Estimates, from a fitted model

For each compound: ML-estimated phonon thermal conductivity [W/(m K)]; ML-estimated incompressibility [GPa]
PtGeRh 2.5 210
Zn3Rb2Ge5Se8S6 1.2 24
TmRb3As2 0.9 20
Zn2SrP3 2.9 66
Ag0.1Cu1.9HgSnTe4 [I-42m] 1.0 49
BaAg1.8Li0.2SnSe4 [I222] 0.38 34
NiZnP [Pnma] 3.4 130
CuIn0.25Al0.75Te2 4.0 50
CrC2 41 220
Ca0.74Sr0.26Pd3P 1.6 110
Ti0.8V0.2SeO 3.0 51
P6RuPt 20 170
Rb3P 0.55 14
Rh2AlNb 7.3 220
ZrBa8Si3Se6S10 0.74 38
V7PbAg3 6.2 140
Na2NiP2 2.9 38
In0.58Rh0.126Pd0.234S2 [Pa-3] 3.9 49
CuIn0.27Al0.73Te2 4.0 50
RuGe0.09Sb2Te0.91 1.4 78
SiMnSb6 1.6 49
SnHgAg2Te4 0.51 40
In3SnSbTe7 0.59 27
Ho6Te2Co 2.7 60
LuAuPd 3.4 130
BaYAs2 2.1 54
Ta0.405Sc0.405CoSb 5.1 130
NbTe0.2Se1.8 [P-6m2] 4.5 49
CeZnGa 4.8 65
Ta0.9785Ti0.0515Se2 4.3 48
ScZnSn 5.1 73
IrLiS2 11 80